InYSr2S5 (Cmc21) was studied in ML-r2SCAN with spin–orbit coupling, where its r2SCAN-calculated gap including spin-orbit effects equals 2.3 eV. Within ML-DFT (r2SCAN), the CdCl2(110) surface (Fm-3m) is found to have a tensile surface stress τ averaged over in-plane directions of 0.3 N/m. Ge16H22CuP4O10 (P-1) was studied in ML-r2SCAN+rVV10, where its volumetric mass density equals 3.1 g/cc. Within ML-r2SCAN+rVV10, Cs8SiPd3Br24 (P1) is found to have a valence-band separation E_v1 − E_v2 of 0.01 eV.